Machine-learning estimates, not calculations

ML-estimated HSE06 gives Ba at a site normally held by Ti as a nearest neighbour of interstitial F in anatase TiO2 [I41/amd] a binding energy (positive if they attract) (Ba_Ti(+1) + F_i(0) → Ba_Ti–F_i(+1)) of 1.09 eV.

ML-predicted HSE06 gives Si on O's site next to interstitial Li in monoclinic HfO2 [P21/c] a binding energy of the pair in charge state +3 of 0.05 eV.

ML-HSE06 gives a nearest-neighbor pair of a vacant C site and Sr replacing a C atom in 4H-SiC a neutral-state association energy of 3.96 eV.

estimated HSE06 predicts that an extra Fe atom between lattice sites and an extra Na atom between lattice sites side by side in diamond (C) has a binding energy (positive if they attract) (Fermi level at the valence band's top) of -1.16 eV.

ML-predicted HSE06 gives Sr on La's site next to W on La's site in hexagonal La2O3 [P-3m1] a binding energy (positive if they attract) (Fermi level at mid-gap) of 0.58 eV.

estimated HSE06 predicts that the Lu_B substitutional defect paired with one Ga atom in place of a host B atom at nearest-neighbour distance in cubic BN has a binding energy (Fermi level at mid-gap) of -0.19 eV.

surrogate HSE06 gives Ba on Zr's site next to In on Zr's site in monoclinic ZrO2 a binding energy with the Fermi level at mid-gap of -0.1 eV.

surrogate HSE06 gives the F_i defect paired with a single As atom replacing O at nearest-neighbour distance in bixbyite In2O3 a binding energy (positive if they attract) (As_O(+1) + F_i(-1) → As_O–F_i(0)) of 1.04 eV.

estimated HSE06 predicts that substitutional B on the Si sublattice next to a Si vacancy in alpha-quartz SiO2 [P3221] has an energy gain upon B_Si(+1) + v_Si(0) → B_Si–v_Si(+1) of 2.02 eV.

estimated HSE06 gives a hydrogen interstitial beside a Te_As substitution in cubic BAs [F-43m] an equilibrium binding energy at the valence band's top of -0.53 eV.

surrogate HSE06 gives the nearest-neighbour pair of Re at a site normally held by Al and Ti at a site normally held by Al in α-Al2O3 a pair binding energy for a Fermi level at the valence band's top of -1.96 eV.

ML-HSE06 predicts that the Be_Al-N_i pair in wurtzite AlN has a binding energy (positive if they attract) (between neutral defects) of 2.89 eV.

ML-estimated HSE06 predicts that Sr at a site normally held by Si paired with an interstitial Fe atom at nearest-neighbour distance in beta-Si3N4 [P63/m] has a complex binding energy, Sr_Si(-2) + Fe_i(+1) → Sr_Si–Fe_i(-1) of 1.99 eV.

ML-estimated HSE06 predicts that a Ga_Cu substitution next to titanium in place of one copper atom in cuprite (Cu2O) has a binding energy (positive if they attract) (Ga_Cu(0) + Ti_Cu(+1) → Ga_Cu–Ti_Cu(+1)) of 0.15 eV.

ML-HSE06 gives Br on Si's site next to interstitial Cu in zinc-blende SiGe [F-43m] (an ordered alloy) an association energy for Br_Si(-1) + Cu_i(+1) → Br_Si–Cu_i(0) of 0.93 eV.

surrogate HSE06 gives an extra N atom between lattice sites paired with one Cd atom in place of a host Ga atom at nearest-neighbour distance in wurtzite GaN a binding energy, neutral complex from neutral partners of 2.36 eV.

ML-predicted HSE06 predicts that Ag on Si's site next to Ag on Si's site in diamond cubic Si [Fd-3m] has a defect-pair binding energy for Ag_Si(0) + Ag_Si(+1) → Ag_Si–Ag_Si(+1) of 1.63 eV.

surrogate HSE06 predicts that Si at a site normally held by O and the Zn-on-Ti substitution side by side in tetragonal SrTiO3 [I4/mcm] has a stabilization energy of the pair in Si_O(+6) + Zn_Ti(-2) → Si_O–Zn_Ti(+4) of 1.68 eV.

ML-HSE06 gives the B_Ga-Be_Ga complex in zinc-blende GaAs a binding energy evaluated at the valence band's top of -0.07 eV.

surrogate HSE06 predicts that an extra H atom between lattice sites as a nearest neighbour of the N_i defect in rutile GeO2 has a binding energy associated with H_i(+1) + N_i(+3) → H_i–N_i(+4) of -0.58 eV.

ML-predicted HSE06 gives substitutional Lu on the Ga site directly beside a single Zn atom replacing Ga in β-Ga2O3 a pair binding energy at total charge +1 of 0.08 eV.

estimated HSE06 predicts that a single Si atom replacing Hf in the first coordination shell of substitutional Mo on the Si site in HfSiO4 [I41/amd] has a pair binding energy (Mo_Si(0) + Si_Hf(-2) → Mo_Si–Si_Hf(-2)) of 1.44 eV.

estimated HSE06 predicts that Ti on Al's site next to interstitial Be in rhombohedral LaAlO3 [R-3c] has a complex binding energy, Ti_Al(0) + Be_i(+2) → Ti_Al–Be_i(+2) of 0.17 eV.

ML-HSE06 gives a single Hf atom replacing In adjacent to one Sb atom in place of a host In atom in CuAu-I ordered InGaAs2 [P-4m2] (an ordered alloy) an energy released by the reaction Hf_In(+1) + Sb_In(+2) + 2 e⁻ → Hf_In–Sb_In(+1) of -0.34 eV.

ML-predicted HSE06 predicts that La on Zn's site next to interstitial H in zinc-blende ZnSe has a binding energy (positive if they attract) (La_Zn(+1) + H_i(+1) → La_Zn–H_i(+2)) of -0.17 eV.

ML-predicted HSE06 gives the Re_Mo substitutional defect with Te substituting for S as its nearest neighbour in bulk 2H-MoS2 a pair binding energy at total charge +1 of -0.01 eV.

ML-estimated HSE06 predicts that the 1NN complex of P occupying one O site with the Ba_Y substitutional defect in bixbyite Y2O3 has a pair binding energy (Ba_Y(-1) + P_O(+5) → Ba_Y–P_O(+4)) of 2.4 eV.

ML-estimated HSE06 gives the F_Ge-N_Ge pair in diamond-cubic Ge [Fd-3m] a binding energy, neutral complex from neutral partners of 2.57 eV.

ML-estimated HSE06 predicts that the Li interstitial in the first coordination shell of Li at an interstitial site in wurtzite ZnO has a neutral-state association energy of -0.32 eV.

ML-HSE06 gives a C atom occupying an O site paired with a Mg_Sc substitution in bixbyite Sc2O3 a complex binding energy for total charge +3 of 2.06 eV.

surrogate HSE06 gives a Mn_Ca substitution next to zinc at a calcium site in fluorite CaF2 an energy gain upon Mn_Ca(-1) + Zn_Ca(-1) → Mn_Ca–Zn_Ca(-2) of 0.49 eV.